Estimated by a model fitted to DFT

formula; theory; remark; work of separation [J/m²]
NiMnSb(110) (F4̄3m) on top of Mo₅Si₃(110) (I4/mcm); estimated r2SCAN+rVV10; -; 3.12
NbAu₂(101̄1) (P6/mmm) on top of Sn(110) (I4₁/amd); estimated r2SCAN+rVV10; -; 2.18
ZrSi(001) (Cmcm) on top of Nb₅Si₃(101) (I4/mcm); estimated r2SCAN+rVV10; -; 4.21
Tl(101̄0) (P6₃/mmc) on top of ZnSnF₆(011̄2) (R3̄); estimated r2SCAN+rVV10; this method failed a lab check: work of separation; 0.57
V₈N(100) (P4₂/mnm) on top of BaSnO₃(100) (Pm3̄m); estimated r2SCAN+rVV10; this method failed a lab check: work of separation; 3.68
PtSi(100) (Pnma) on top of KAuO₂(001) (Pmmm); estimated r2SCAN+rVV10; this method failed a lab check: work of separation; 0.47
CuAu(101)/NbB(111) (CrB structure); estimated r2SCAN+rVV10; this method has passed no lab check, and failed one on pairs that react; 3.21
VTc(110) (Pm3̄m) on top of Rb₂PtC₂(101̄0) (P3̄m1); estimated r2SCAN+rVV10; this method failed a lab check: work of separation; 0.56